Predictions of a model fitted to DFT for real and hypothetical materials:

ML-r2SCAN run on Ag2Al3Ba2 (C2/m) finished: shear modulus = 20.9 GPa
ML-r2SCAN+rVV10 run on Mg3N (R-3c) finished: shear modulus = 34.2 GPa